# Values estimated by a neural network for known or invented materials (not calculations)

[ML-DFT (r2SCAN)] Ga₂GeSe (I4̄2d, No. 122): static k value = 16
[ML-r²SCAN and r²SCAN+rVV10] WMo₂Se₆ (P2, No. 3): static k value = 12
[ML-DFT (r2SCAN)] Fe₃MnS₈ (R3̄, No. 148): static k value = 25
[ML-r²SCANh] Pb₅Al₅La₃O₂₀ (Pmn2₁, No. 31): static k value = 28
[ML-r²SCAN+U, with HSE06's ε∞] Fe₂C₃O₉ (Cmmm, No. 65): static k value = 9
[ML-DFT (r2SCAN)] Cs2NaAlF6 (R-3m): static k value = 6.3
[ML-DFT (r2SCAN)] Cs2TlBi (P21/m): static k value = 14
[ML-r²SCANh] Tb4Si3S12 (P21/c): static k value = 14
[ML-DFT (r2SCAN)] MgHgSn2As4 (I-4): static k value = 18
[ML-r²SCAN and r²SCAN+rVV10] RbPbLaBr6 (P-31c): static k value = 8
[ML-B3LYP] In2ScN3 (C2/m): static k value = 39
[ML-r²SCAN+rVV10] CuGa₄ZrKSe₉ (I4̄m2, No. 119): static k value = 12